Predictions of a model fitted to DFT (not calculations).

compound, symmetry, case, functional, remark, result
Sr6SeS5, C2/m, Cl substitutional on S, ML-DFT-HSE06, further charges may be stable, (0/+1) CTL above the VBM 3.35 eV
"BiAlO3–Ba0.5Pb0.5Zr0.5Sn0.5O3 heterointerface, (001) orientation, at the in-plane lattice constant of PrScO3", -, -, an ML model of a dielectric-dependent hybrid with spin–orbit coupling, this method failed a lab check, electron barrier from BiAlO3 into Ba0.5Pb0.5Zr0.5Sn0.5O3 1.44 eV
CaSc2Se4, I-42d, -, ML-r²SCAN and r²SCAN+rVV10, -, static dielectric constant ε_0 24.1
ordered RbBaAl0.5Ga0.5F6, C2/m, -, ML-DFT-r2SCAN, -, conduction-band effective mass 0.58 mₑ
CsCeNiS3, Cmcm, "(001) surface, from the bulk band edges", ML-r²SCAN+rVV10, -, ionization potential (IP) 3.85 eV
non-crystalline Te53As44S3, -, -, an ML model of a learned potential, -, mass density ρ_m 5.31 g/cc
a-Cu53Ta47, -, -, ML-DFT-r2SCAN, a learned potential made the glass, E_form 0.18 eV per atom
Sr3Ca3AlBiO, Pm, -, ML-DFT-r2SCAN, -, ΔH_f -1.09 eV per atom